## Ga₂CuO₄ [P2₁, monoclinic], Oᵢ migration, ion charge: -2, path: the easiest
ML-HSE06 on a learned potential's paths results
activation barrier for hopping: 0.88 eV